Properties predicted by machine learning for materials that may not exist (not first-principles results)

Calculations on Y₁₁CrW₁₂O₄₈ (P2/m) (for T = 300 K) with ML-r²SCAN+U yield an isotopically pure lattice thermal conductivity of 5.6 W/(m K).
With ML-r²SCAN+rVV10, we obtain for Si₁₃Se₂ (P-4m2) a mean lattice thermal conductivity with one isotope of each element at 300 K by the Boltzmann equation in r2SCAN of 23.7 W/(m K).
Calculations on Ca₃Ga₂N₄ (C2/c) with ML-DFT-r2SCAN yield a mean lattice thermal conductivity with one isotope of each element at 300 K by the Boltzmann equation in r2SCAN of 4.9 W/(m K).
With ML-DFT-r2SCAN, we obtain for CdGe₂Sb₂TeO₁₃ (Pc) (for T = 300 K) an isotopically pure lattice thermal conductivity of 7.4 W/(m K).
Calculations on ThO₂ (thorium dioxide) (P4₂/mnm) (temperature: 300) with ML-DFT-r2SCAN yield a mean lattice thermal conductivity with one isotope of each element at 300 K by the Boltzmann equation in r2SCAN of 16.8 W/(m K).
With ML-DFT-r2SCAN, we obtain for KTa3O8 (P21/c) a mean lattice thermal conductivity with one isotope of each element at 300 K by the Boltzmann equation in r2SCAN of 2.37 W/(m K).
With ML-DFT-r2SCAN, we obtain for Cd5TeS4 (I-4) (temperature: 300) a mean lattice thermal conductivity with one isotope of each element at 300 K by the Boltzmann equation in r2SCAN of 5.3 W/(m K).
Calculations on CaGa₂O₄ (calcium gallate) (Pnma) with ML-DFT-r2SCAN yield a mean lattice thermal conductivity with one isotope of each element at 300 K by the Boltzmann equation in r2SCAN of 8.0 W/(m K).
With ML-r²SCAN+rVV10, we obtain for Be4GeSe5 (P3m1) (temperature: 300) a mean lattice thermal conductivity with one isotope of each element at 300 K by the Boltzmann equation in r2SCAN of 18.9 W/(m K).
With ML-DFT-r2SCAN, we obtain for CaTb₂Tm₂PbO₈ (Pnma) (for T = 300 K) an isotopically pure lattice thermal conductivity of 2.14 W/(m K).
With ML-r²SCAN+U, we obtain for V₂SiO₄ (Pnma) (for T = 300 K) an isotopically pure lattice thermal conductivity of 19.1 W/(m K).
With ML-DFT-r2SCAN, we obtain for Mg₂Ge₂As₃P (C2) a mean lattice thermal conductivity with one isotope of each element at 300 K by the Boltzmann equation in r2SCAN of 14.7 W/(m K).
With ML-DFT-r2SCAN, we obtain for GSO (gadolinium oxyorthosilicate) (for T = 300 K) an isotopically pure lattice thermal conductivity of 2.28 W/(m K).
With ML-DFT-r2SCAN, we obtain for Sr₃WO₆ (tristrontium tungstate) (P2₁/c) a mean lattice thermal conductivity with one isotope of each element at 300 K by the Boltzmann equation in r2SCAN of 1.69 W/(m K).
Calculations on ErCdCu₃Sn₂S₇ (Cmcm) (for T = 300 K) with ML-DFT-r2SCAN yield an isotopically pure lattice thermal conductivity of 0.91 W/(m K).
With ML-r²SCAN+rVV10, we obtain for TlTeSe₃ (P2₁/c) a mean lattice thermal conductivity with one isotope of each element at 300 K by the Boltzmann equation in r2SCAN of 0.34 W/(m K).
With ML-DFT-r2SCAN, we obtain for BiScS3 (Pnma) a mean lattice thermal conductivity with one isotope of each element at 300 K by the Boltzmann equation in r2SCAN of 2.07 W/(m K).
With ML-DFT-r2SCAN, we obtain for Al₂GeS (I-42d) a mean lattice thermal conductivity with one isotope of each element at 300 K by the Boltzmann equation in r2SCAN of 18.9 W/(m K).
Calculations on BiB2S4 (P4/nnc) (at 300 K) with ML-DFT-r2SCAN yield an isotopically pure lattice thermal conductivity of 6.6 W/(m K).
Calculations on Ca₂ThMg₆Mn₂Te₁₂ (Pnma) (for T = 300 K) with ML-r²SCAN+rVV10 yield an isotopically pure lattice thermal conductivity of 0.76 W/(m K).
With ML-r²SCAN+rVV10, we obtain for CsTbO₂ (R-3m) (for T = 300 K) an isotopically pure lattice thermal conductivity of 6.7 W/(m K).
Calculations on stillwellite-type LaSiBO₅ (P3₁21) with ML-DFT-r2SCAN yield a mean lattice thermal conductivity with one isotope of each element at 300 K by the Boltzmann equation in r2SCAN of 3.9 W/(m K).
Calculations on LiAgWS4 (P1) (at 300 K) with ML-r²SCAN+rVV10 yield an isotopically pure lattice thermal conductivity of 1.17 W/(m K).
With ML-DFT-r2SCAN, we obtain for Mg₃ZrO₅ (Pc) (temperature: 300) a mean lattice thermal conductivity with one isotope of each element at 300 K by the Boltzmann equation in r2SCAN of 4.3 W/(m K).
With ML-DFT-r2SCAN, we obtain for AcBiO₂Te (Cmcm) (for T = 300 K) an isotopically pure lattice thermal conductivity of 3.16 W/(m K).
With ML-r²SCAN+rVV10, we obtain for Mg2In2S5 (P-3m1) a mean lattice thermal conductivity with one isotope of each element at 300 K by the Boltzmann equation in r2SCAN of 6.1 W/(m K).
With ML-DFT-r2SCAN, we obtain for AgZnAlTe₃ (Cm) a mean lattice thermal conductivity with one isotope of each element at 300 K by the Boltzmann equation in r2SCAN of 3.22 W/(m K).
Calculations on Cu2ZnGeSe4 (Pmn21) (at 300 K) with ML-DFT-r2SCAN yield an isotopically pure lattice thermal conductivity of 5.8 W/(m K).
Calculations on LuPtSb (F-43m) (for T = 300 K) with ML-DFT-r2SCAN yield an isotopically pure lattice thermal conductivity of 7.5 W/(m K).
Calculations on GaSi₃C₃N (Pm) (temperature: 300) with ML-DFT-r2SCAN yield a mean lattice thermal conductivity with one isotope of each element at 300 K by the Boltzmann equation in r2SCAN of 198 W/(m K).
With ML-r²SCAN+U, we obtain for Na₂NiAlO₄ (P-1) (for T = 300 K) an isotopically pure lattice thermal conductivity of 12.2 W/(m K).
Calculations on BaTa₆O₁₆ (P6₃22) with ML-DFT-r2SCAN yield a mean lattice thermal conductivity with one isotope of each element at 300 K by the Boltzmann equation in r2SCAN of 2.33 W/(m K).